Estimated by a model fitted to DFT

| compound | space group | case | method | result |
|---|---|---|---|---|
| cubic Sc2O3 | Ia-3 | F on O's site next to La on Sc's site | ML-predicted HSE06 | Eb (energy released on pairing) for F_O′ + La_Sc^{×} -> (F_O–La_Sc)′ 0.56 eV |
| zincblende indium phosphide | - | nearest-neighbor N_P–Sb_In pair | surrogate HSE06 | Eb (energy released on pairing) for Fermi energy at the conduction band edge 0.47 eV |
| rutile TiO2 | P42/mnm | In on Ti's site next to Zn on Ti's site | surrogate HSE06 | Eb (energy released on pairing) for In_Ti′ + Zn_Ti^{×} -> (In_Ti–Zn_Ti)′ 0.23 eV |
| h-boron nitride | P63/mmc | nearest-neighbor Zr_B–K_i pair | ML-predicted HSE06 | Eb (energy released on pairing) for Zr_B^{•} + K_i^{•} -> (Zr_B–K_i)^{••} -0.31 eV |
| B3 aluminum arsenide | - | nearest-neighbor Si_Al–Fe_i pair | ML-predicted HSE06 | Eb (energy released on pairing) for Si_Al^{•} + Fe_i^{×} -> (Si_Al–Fe_i)^{•} 0.1 eV |
| bixbyite In2O3 | Ia-3 | As on O's site next to Mo on In's site | surrogate HSE06 | Eb (energy released on pairing) for As_O^{•} + Mo_In^{•••} -> (As_O–Mo_In)^{••••} -0.42 eV |
| rhombohedral LAO | - | nearest-neighbor Mg_Al–W_Al pair | ML-estimated HSE06 | Eb (energy released on pairing) for Mg_Al′ + W_Al^{••} -> (Mg_Al–W_Al)^{•} 0.39 eV |
| cubic yttria | Ia-3 | nearest-neighbor Fe_Y–Zr_Y pair | estimated HSE06 | Eb (energy released on pairing) for Fe_Y′ + Zr_Y^{•} -> (Fe_Y–Zr_Y)^{×} 0.46 eV |
| theta-aluminum oxide | - | nearest-neighbor B_Al–La_Al pair | surrogate HSE06 | Eb (energy released on pairing) for B_Al^{•} + La_Al^{•} -> (B_Al–La_Al)^{••} 0.57 eV |
| hexagonal lanthana | - | nearest-neighbor S_O–S_O pair | estimated HSE06 | Eb (energy released on pairing) for S_O^{×} + S_O^{×} -> (S_O–S_O)^{×} 0.42 eV |
| m-hafnia | - | nearest-neighbor Ba_Hf–C_Hf pair | ML-estimated HSE06 | Eb (energy released on pairing) for Ba_Hf^{×} + C_Hf^{×} -> (Ba_Hf–C_Hf)^{×} 2.4 eV |
| 2H-tungsten diselenide | P63/mmc | nearest-neighbor Ga_W–V_W pair | surrogate HSE06 | Eb (energy released on pairing) for Fermi energy at the conduction band edge -0.64 eV |
| α-quartz SiO2 | P3221 | vacancy of Si next to interstitial Na | ML-HSE06 | Eb (energy released on pairing) for V_Si′ + Na_i^{•} -> (V_Si–Na_i)^{×} 2.47 eV |
| monoclinic HfZrO4 (HZO) | Pc | nearest-neighbor P_Zr–Si_Zr pair, long-range-ordered alloy | ML-estimated HSE06 | Eb (energy released on pairing) for P_Zr^{•} + Si_Zr^{•} -> (P_Zr–Si_Zr)^{••} 0.78 eV |
| 4H-silicon carbide | - | nearest-neighbor In_Si–F_i pair | ML-predicted HSE06 | Eb (energy released on pairing) for In_Si′ + F_i′ -> (In_Si–F_i)′′ -0.19 eV |
| beta-Ga2O3 | C2/m | Ga on O's site next to interstitial Li | surrogate HSE06 | Eb (energy released on pairing) for Ga_O^{•} + Li_i^{•} -> (Ga_O–Li_i)^{••} -0.05 eV |